Estimated by a model fitted to DFT

| formula | space group | system | theory | remark | result |
|---|---|---|---|---|---|
| 4H-silicon carbide | P63mc, no. 186 | (P(C) + In(Si)) complex | estimated HSE | - | binding energy (positive if they attract) (between neutral defects) 3.17 eV |
| rutile titanium dioxide | - | (Si(Ti) + Lu(Ti)) complex | ML-HSE | - | binding energy (positive if they attract) (Lu_Ti(0) + Si_Ti(0) → Lu_Ti–Si_Ti(0)) 0.28 eV |
| α-quartz silica | P3221, no. 154 | (N(O) + As(O)) complex | ML-estimated HSE | shallow levels aren't counted | transition level above valence band (+1/0) 2.87 eV |
| rhombohedral lanthanum aluminate | - | Mn(i) migration, q = +2 | ML-r²SCAN | - | migration barrier 1.8 eV |
| HZO | Pc, no. 7 | (V(Zr) + N(O)) complex, ordered alloy | ML-estimated HSE | shallow levels aren't counted | transition level above valence band (-3/-5) 3.03 eV |
| IGZO | P2/m, no. 10 | (Se(O) + Na(Ga)) complex, ordered alloy | surrogate HSE | shallow levels aren't counted | transition level below conduction band (0/-1) 1.19 eV |
| tetragonal germanium dioxide | - | (Cl(i) + Be(Ge)) complex | ML-estimated HSE | - | binding energy (positive if they attract) (between neutral defects) 5.14 eV |
| alpha-Al2O3 | R-3c | Ta on Al's site next to Zn on Al's site | estimated HSE | - | binding energy (positive if they attract) (Ta_Al(0) + Zn_Al(-1) → Ta_Al–Zn_Al(-1)) 0.19 eV |
| tetragonal SrTiO3 | I4/mcm | Mn on Ti's site next to Sb on Sr's site | ML-HSE | - | binding energy (positive if they attract) (Mn_Ti(-1) + Sb_Sr(+3) → Mn_Ti–Sb_Sr(+2)) 0.36 eV |
| monoclinic hafnium oxide | - | B(i) migration, q = -1 | ML-estimated HSE | - | migration barrier 1.97 eV |
| diamond cubic Si | Fd-3m | Pd on Si's site next to Te on Si's site | ML-estimated HSE | shallow levels aren't counted | transition level above valence band (+1/0) 0.69 eV |
| cubic Sc2O3 | Ia-3 | Si on O's site next to interstitial Cr | ML-predicted HSE | shallow levels aren't counted | transition level above valence band (+8/+6) 1.68 eV |
| rhombohedral lithium tantalate | - | Sb(i) migration, q = +3 | ML-estimated r²SCAN | - | migration barrier 1.97 eV |
| carbon | Fd-3m, no. 227 | (O(i) + As(C)) complex | surrogate HSE | - | binding energy (positive if they attract) (between neutral defects) 0.69 eV |
| c-indium oxide | - | (Re(In) + In(O)) complex | ML-HSE | - | binding energy (positive if they attract) (In_O(+1) + Re_In(+2) → In_O–Re_In(+3)) 1.95 eV |
| rutile tin dioxide | - | (In(Sn) + Ca(Sn)) complex | estimated HSE | shallow levels aren't counted | transition level above valence band (-1/-2) 1.44 eV |